Machine-learning estimates (not first-principles results).

WIr/diamond(111) was studied in ML-r²SCAN with HSE06 band edges (remark: this method failed a lab check), where its φ_Bn equals 4.4 eV.

Te3ScO6 in R3 was studied in ML-r2SCAN, where its shear modulus equals 20 GPa.

Within ML-r2SCAN, Pt₄CaP₆ in C2/c, No. 15 is found to have an enthalpy of formation of -0.9 eV per atom.

Fm-3m AgCl(100) on Fm-3m ZrO2(111) was studied in ML-r²SCAN+rVV10 with HSE06 band edges, where its VBM of the film relative to the substrate equals 1.4 eV.

ZrRhTeAl in F4̄3m, No. 216 was studied in ML-r2SCAN, where its shear modulus equals 29 GPa.

glassy W₆₈B₂₂N₁₀ (at.%) was studied in ML-r2SCAN (remark: a learned potential made the glass), where its energy of formation equals 0.1 eV per atom.

melt-quenched amorphous Fe₇₅Zr₁₇Ca₈ (at.%) was studied in ML-r2SCAN (remark: a learned potential made the glass), where its density equals 6.6 g/cm3.

Within ML-r²SCAN+rVV10 with HSE06 band edges, a tetragonal Ta₂Ni(211) contact to half-Heusler YNiSb(100) (remark: this method failed a lab check) is found to have a φ_Bn of 0.2 eV.

Ti₃Cu₄/O-terminated diamond(100) was studied in ML-r²SCAN with HSE06 band edges (remark: this method failed a lab check), where its φ_Bn equals 3.0 eV.

Ac₃Ge₂N₁₂ in P3̄m1, No. 164 was studied in ML-r²SCAN+rVV10, where its enthalpy of formation equals -0.6 eV per atom.

Within ML-HSE06, LaCuRbCl₆ in I4̄m2, No. 119 is found to have a predicted band gap E_g of 2.7 eV.

Within ML-r²SCAN+rVV10, monolayer antimonene on PdBi2 is found to have an unrelaxed work of separation W_sep of 0.3 J/m2.

Within ML-HSE06, glassy Ge₁₉Si₈As₂₃Se₃₄S₁₆ (at.%) (remark: a learned potential made the glass) is found to have a predicted bandgap without tail states of 2.2 eV.

Cr(110) in contact with Pb-terminated PbTiO₃(100) (tetragonal perovskite type) was studied in ML-r²SCAN+rVV10 with HSE06 band edges, where its φ_Bn equals 0.6 eV.

The (31-1) surface of BaMo(PO4)2 in C2/m was studied in ML-r2SCAN, where its IP equals 5.8 eV.

Within ML-r²SCAN+U+rVV10, K3Na3FeCl8 in C2/m is found to have an average electron effective mass of 28 m_e.